Output of a DFT surrogate for known or invented materials (not calculations)

fcc rhodium metal, dilute solid solution of chromium | ML-r2SCAN | enthalpy of solution from the pure element -0.57 eV
NaTaO3–SrxCa1−xZrO3 (x = 0.5) heterointerface, coherently strained to (001)-oriented SmScO3 | an ML model of a dielectric-dependent hybrid with spin–orbit coupling (remark: this method failed a lab check) | valence band offset ΔEv (positive if lower in Sr0.5Ca0.5ZrO3) 0.38 eV